Surrogate-model predictions

We ran ML-predicted HSE06 on a complex of La in place of one Al atom and P replacing a N atom in wurtzite AlN in P63mc and found that its binding energy with pair and constituents neutral is -0.18 eV.
We ran estimated HSE06 on boron in place of one zirconium atom paired with tungsten on the hafnium site in HfZrO4 in Pc (an ordered alloy) (remark: shallow levels aren't counted) and found that its E(+2/+1) − E_VBM is 0.75 eV.
We ran ML-HSE06 on O on C's site next to interstitial Na in 4H-SiC in P63mc (remark: shallow levels aren't counted) and found that its +2/+1 ionization level above the VBM is 1.36 eV.
We ran ML-estimated HSE06 on Ba replacing a Ti atom next to Sn substituting for Ti in anatase TiO2 in I41/amd and found that its pair binding energy for a Fermi level at mid-gap is -0.02 eV.